| Crystal | Space group | Functional | Shear modulus of elasticity [GPa] |
|---|---|---|---|
| Ac3GeKO3 | P21/m, #11 | ML-r²SCAN+rVV10 | 25.4 |
| Au2BaP2Sr | P-3m1, #164 | ML-r2SCAN | 40.9 |
| CaCoO3 | C2/m, #12 | ML-r2SCAN | 63 |
| CaAs2O6 | C2/m | ML-r2SCAN | 70 |
| Ca8CrGe15O48 | P1 | ML-r2SCAN | 51 |
| NaSe5SiSr5 | Amm2, #38 | ML-r2SCAN | 23.9 |
| Au4CMoN3NbTi4 | Imm2, #44 | ML-r2SCAN | 84 |
| LiCd2AlS4 | Pc | ML-r2SCAN | 20.0 |
| Be13SnTe14 | P3m1, #156 | ML-r²SCAN+rVV10 | 37.1 |
| Al2Na2S6Si | Cc, #9 | ML-r2SCAN | 14.2 |
| Fe2Zr2O7 | Fd-3m | ML-r²SCAN+U | 97 |
| Br3CCs4N | R3m, #160 | ML-r2SCAN | 6.0 |
| Al2Pd8Zn | C2/m, #12 | ML-r2SCAN | 46.5 |
| AgCaLaSTe2 | Cmcm, #63 | ML-r²SCAN+rVV10 | 23.6 |
| AgHfAl2Se6 | P-31m | ML-r2SCAN | 11.6 |
| Ca2IrLaO6 | P-421m, #113 | ML-r2SCAN | 50 |